Estimates, from a fitted model

For each compound: ML-estimated energy gap [eV]; ML-estimated ΔH_f [eV/atom]; ML-estimated θ_D [kelvin]; ML-estimated volume per atom [Å³]
Ni0.03Pb0.97Se is 0.25 -0.48 164 28.5
B0.99C0.01N3 is 3.9 0.04 418 12.57
Te0.49Sn0.51O2 is 4.0 -1.52 287 13.93
Cd2Os0.4Sb1.6O7 is 2.3 -1.53 424 12.26
Ag2Hg3Se4 is 0.72 -0.20 138 25.5
Al1.43Ag0.57Se2.01 is 2.9 -0.89 233 24.2
O12Ru5Y3 [I-43m] is 0.45 -2.18 468 11.73
Cs0.4Rb0.6CrSe2 [R-3m] is 1.4 -1.02 230 25.2
Ga2SeTe3Zn is 1.8 -0.56 224 28.3
Li4P2Te [P42/mnm] is 1.6 -0.81 350 18.43
Si0.99Pd0.01 is 1.1 -0.07 606 20.0
FeGeKS4 is 1.8 -0.82 228 24.7
Rb2SnBr0.9Cl5.1 is 3.9 -1.71 150 29.7
Ge0.2Te0.4Pb0.6Se0.8 is 0.66 -0.38 150 29.3
Zn0.22Hg0.78Se is 0.39 -0.34 164 27.1
K0.05Rb0.95I is 5.8 -1.71 109 49.1
Gd0.94Y1.06O3 is 5.8 -3.87 438 14.60
Ca2O3Pb [Immm] is 3.1 -2.52 359 15.42
NaEr0.48Ho0.52Se2 is 3.0 -1.90 245 25.2
B6H3SSe2 is 3.4 -0.18 315 14.04
CsPbBr1.7Cl1.3 is 2.6 -1.53 131 37.1
EuCd0.25Zn0.75RhSe4 is 0.9 -1.04 210 23.2
HfO4Sr2 is 5.5 -3.54 439 14.94
AsPBr6 is 2.8 -0.42 120 33.0
PdRb2Se8 is 1.5 -0.51 155 29.2
Ca0.4Eu1.6SiO4 is 2.6 -3.41 406 14.07
ClEuS is 2.1 -2.35 245 23.4
ZrS1.73Se0.27 is 1.5 -1.73 267 23.0
CsLi2P is 1.7 -0.63 257 25.1
GaPSeS2.82O0.18 [P1] is 3.1 -0.60 247 23.6
Gd0.6Y1.4O3 [C2/m] is 5.4 -3.88 436 14.60
CuO10Tl6W2 is 2.2 -1.41 167 18.21